According to ML-r2SCAN, YNi3Ga2 [P6/mmm] (remark: without LO-TO splitting) has an ω_max(Γ) of 295 cm⁻¹.
At the ML-r2SCAN level, LiMg6In8RuF40 [P-1] shows a bulk elastic modulus of 65 GPa.
According to ML-r2SCAN, Np2Cu5Ag5Pt12 [Immm] has a heat of formation of -0.33 eV per atom.
At the ML-r2SCAN level, Lu2ZrGa2SeO10 [Cmc2_1] shows an optical permittivity ε_opt of 4.12.